Surrogate-model predictions

With ML-estimated r²SCAN+rVV10, we obtain for Hf(10-11) on a Cu2GeTe3(121) substrate a work of separation of 2.86 J/m².
Calculations on Fm-3m Cu(100) on I-42d ZnSnSb2(110) with ML-estimated r²SCAN+rVV10 (remark: this method failed a lab check: work of separation) yield a work of separation of 1.81 J/m².